Machine-learning estimates, not calculations

1. HfO2 (Pca21), La on Hf's site next to interstitial N: ML-estimated HSE (remark: shallow levels aren't counted) transition level below conduction band (+3/+2) 5.41 eV